Ni2Ta4Mg3Ca3O18 (space group P-3m1) was studied in ML-DFT-r2SCAN, where its mean electron mass equals 2.13 m_e. Yb and Tl on each other's sites in TlYbS2 (space group R-3m) (charge: 0) was studied in ML-DFT-r2SCAN, where its energy to exchange two nearby atoms equals 0.50 eV. 1L-WSe2 contacted by TaS2 was studied in ML-r2SCAN+rVV10 with HSE06 band edges (remark: this method failed a lab check), where its electron barrier equals 1.94 eV. A (010) slab of Os3Co4Fe (space group Cmmm) was studied in ML-DFT-r2SCAN, where its adsorption energy of F by r2SCAN equals -0.73 eV. WS2 (0001)/ZrMo2 (100) was studied in ML-r2SCAN+rVV10 (remark: this method failed a lab check), where its work of separation equals 1.80 J/m². LaCu2 (10-11) on InGaZnO4 (11-20) was studied in ML-r2SCAN+rVV10 with HSE06 band edges (remark: this method failed a lab check), where its electron barrier equals -0.12 eV. Within ML-DFT-r2SCAN, the interface between InHf and amorphous ZrO2, interfacial oxygen 4.5 nm⁻² (remark: a learned potential made the glass; this method failed a lab check) is found to have an effective work function of 3.68 eV. Within ML-DFT-r2SCAN, a (113) slab of Cu3O (space group P4/mmm) is found to have a work function of 5.02 eV. BaB2S3 (space group C222) was studied in ML-GW (G0W0 from r2SCAN), where its predicted band gap equals 3.04 eV. Cu(IO3)2 (copper(II) iodate) (space group P2_1/m) was studied in ML-r2SCAN0, where its electronic permittivity equals 3.73. A (100) slab of La5O2NS4 (space group C2/m) was studied in ML-DFT-r2SCAN, where its surface energy equals 0.67 J/m2. CuAlS2 (101)/tetragonal YSi2 (001) was studied in ML-r2SCAN+rVV10 (remark: this method failed a lab check), where its work of separation equals 0.93 J/m².